However they are worded, all statements below give machine-learned estimates of the named method's results, not calculations or measurements. Some random noise has been added.

The value we adopt for the ML-r2SCAN+rVV10 impurity-modified work of separation of a film of Sn(100) on Mo-ended cubic perovskite-type SrMoO3(001) with Cl impurities at 6.4e14 cm⁻² at the interface (remark: this method has passed no lab check, and failed one on pairs that react) is about 0.60 J/m2.
The ML-r2SCAN+rVV10 prediction for the impurity-modified work of separation of the Sn(100)/delafossite-type PdCoO2(01-12) interface with 1.00 ML of Si (remark: this method has passed no lab check, and failed one on pairs that react) is about 1.22 J/m2.
This section concerns one Na atom in an interstitial position at the boundary between Si(001) and a film of amorphous Lu0.8Ti0.2O1.6 (remark: an idealized interface; a learned potential made the glass), whose energy of segregation (dopant at the optimal interface site minus dopant in the semiconductor) in ML-r2SCAN is about -2.32 eV.
The short answer is that the ML-r2SCAN relaxed film-substrate work of separation for the Fe(110)/Co-ended CoSi(111) (FeSi structure) boundary decorated with Cl impurities at 1.2e15 cm⁻² (remark: not checked against measurements) is 0.5 J/m2.
When an interface holding 0.78 ML of S between Ir(001) and TiO2-ended cubic perovskite-type BaTiO3(001) (remark: this method failed a lab check: a work of adhesion's change between two substrates) is treated with ML-r2SCAN+rVV10, the interfacial work of separation is about 0.37 J/m2.
With the ML-r2SCAN functional, the segregation energy (final minus initial energy as the dopant leaves the semiconductor interior for the best interface site) for a single Te atom replacing Si where PdGa5 meets Si(110) (remark: an idealized interface) works out to -2.0 eV.
With exchange and correlation described by ML-HSE06, the neutral complex binding energy for an interstitial Mn atom next to a single O atom replacing P in GaP is 1.4 eV.
Applied to the Se2P2V complex in germanium (remark: all defects neutral), ML-HSE06 gives the total vacancy-dopant binding energy as about 7.32 eV.
